Estimates, from a fitted model

Each compound, then its ML-estimated highest Γ-point phonon frequency [cm⁻¹]
TeAg2S = 286
La₃Mo₀.₁W₀.₉O₆Cl₃ = 799
SiO₁.₉₄S₀.₀₆ = 1195
CsSm3Mg3O11 = 750
Y6Nb4Al5Si6C2 = 562
Ba1 O8 Rb2 W2 = 951
Cl1 Ga1 O1 = 770
Cu1 O6 Ti3 (Cmmm, orthorhombic) = 777
KHfF5 = 607
CrCu(VS3)2 = 444
Br3 N1 = 793
Li₁.₉₂K₀.₀₈CuW₂O₈ = 933
K3VSe4 = 374
Cl3 Li1 Zn1 = 384
C1 Ga2 O5 = 1640
Nb1 Si1 = 459